A fitted model's guesses for known or invented materials (not calculations)

With ML-r²SCAN with HSE06 band edges, we obtain for BeCu on AlGaN2(000-1) (remark: this method failed a lab check) an n-SBH of 2.0 eV.

Calculations on 2L-CoO3NH4I with ML-r²SCAN+rVV10 (remark: this method failed a lab check) yield a work of adhesion (Wad) of 0.44 J/m2.

Calculations on Al5Pd6N (space group Immm) with ML-r²SCAN yield a plasma energy ħω_p of 4.9 eV.

Calculations on a (30-32)-oriented surface of scandium hafnium boride ScHf2B6 (space group P6/mmm) with ML-r²SCAN yield a work function φ of 3.9 eV.

With ML-r²SCAN, we obtain for the a-HfO2/BiCu interface, interfacial oxygen 7 nm⁻² (remark: a learned potential made the glass; this method failed a lab check) an effective workfunction Φ_eff of 5.1 eV.

With ML-r²SCAN+rVV10, we obtain for Ca2ZnW3S6O6 (space group Pmc21) (temperature: 300) an isotopically pure average lattice thermal conductivity at 300 K (r2SCAN, BTE) of 2.2 W m⁻¹ K⁻¹.

Calculations on Sb2PSe2 (space group C2/m) with ML-GW (G0W0@HSE06) yield a predicted energy gap of 0.7 eV.

Calculations on trigonal GeO2 (10-10) with a hexagonal AgCoO2 (0001) overlayer, coincidence cell 2 with ML-r²SCAN+rVV10 with HSE06 band edges yield a hole barrier from AgCoO2 into GeO2 of 2.3 eV.

Calculations on a (102)-oriented surface of MgNiMoO(PO4)2 (space group Pnma) with ML-r²SCAN+U yield a surface energy γ of 1.0 J/m2.

With ML-r²SCAN, we obtain for Ca2V2O7 (space group P-1) a valence-band hole effective mass of 9 m₀.

With ML-r²SCAN, we obtain for the (0001) surface of Hf8In4N5 (space group P-3m1) a work function φ of 4.1 eV.

Calculations on Sn2Ge2Sb5 (space group C2/m) with ML-r²SCAN+rVV10 yield a formation energy per atom of 0.1 eV atom⁻¹.

Calculations on a (110)-oriented surface of Ca8Pd23SeO32 (space group I-4m2) with ML-r²SCAN yield a surface energy γ of 1.7 J/m2.

With ML-r²SCAN+rVV10 with HSE06 band edges, we obtain for Ti(0001) on NaCl(110) (rock salt structure) an n-SBH of 1.2 eV.

With ML-r²SCAN with HSE06 band edges, we obtain for substitutional Ga on the Ge site (GaGe) in germanium carbide (space group R3m) (remark: further charges may be stable) an E(1−/0) - E_VBM of 0.3 eV.

With ML-r²SCAN, we obtain for a dilute Se solute in bcc niobium metal an E_sol relative to the pure solute element of -0.8 eV.

Calculations on the silver gold telluride Ag6AuTe4 (space group Cm) with ML-r²SCAN+rVV10 yield a formation energy per atom of 0.0 eV atom⁻¹.

Calculations on Se4H6O4Pb (space group P21/c) with ML-r²SCAN+rVV10 yield a valence-band hole effective mass of 1.3 m₀.

Calculations on Cd2Br3Cl (space group Pm) with ML-r²SCAN+rVV10 yield a me* of 0.3 m₀.

Calculations on intermetallic Pt2PdAu (space group Pmma) with ML-r²SCAN yield a formation energy per atom of 0.0 eV atom⁻¹.

Calculations on substitutional Pt on the Cd site (PtCd) in cadmium silicon arsenide (space group I-42d) with ML-r²SCAN with HSE06 band edges (remark: further charges may be stable) yield an E(1−/0) - E_VBM of 0.6 eV.

Calculations on a (0001)-oriented surface of DySiO (space group R-3m) with ML-r²SCAN+rVV10 (remark: 4f levels left out) yield an E_vac − E_VBM of 3.2 eV.

With ML-r²SCAN, we obtain for intermetallic Sc5Ir4Ag (space group P4/mmm) a bulk modulus B of 148 GPa.

Calculations on non-crystalline Ga0.08Te0.64S0.28 with ML-r²SCAN with HSE06's shift (remark: a learned potential made the glass; this method failed a lab check) yield a predicted E_Tauc of 0.6 eV.

Calculations on ScInTeO6 (space group P321) with ML-HSE06 yield a high-frequency dielectric constant ε∞ of 3.8.

Calculations on the rubidium copper gold bromide Rb2CuAuBr6 (space group P21) with ML-r²SCAN+rVV10 yield a formation energy per atom of -1.0 eV atom⁻¹.

Calculations on the sodium yttrium thallium iodide Na2YTlI6 (space group C2) with ML-HSE06 yield a predicted energy gap of 3.9 eV.

Calculations on the zinc aluminum silicide ZnAlSi2 (space group P21) with ML-r²SCAN yield a bulk modulus B of 85 GPa.

Calculations on a neutral vacant Nb site (VNb) in niobium platinum antimonide NbPtSb (space group Pnma) (Nb-rich regime) with ML-r²SCAN yield a formation energy E_f of 0.5 eV.

Calculations on the (11-26) surface of Zr2VNi3 (space group R-3m) with ML-r²SCAN yield a work function φ of 3.8 eV.

With ML-r²SCAN+rVV10, we obtain for P-3m1 CaZn2P2(0001) on Pnma PbCl2(001) (remark: this method failed a lab check) an ideal work of separation (W_sep) of 0.5 J/m2.

With ML-r²SCAN+D3, we obtain for amorphous As14Si9Te77 (remark: a learned potential made the glass) a predicted band gap (tail states excluded) of 1.0 eV.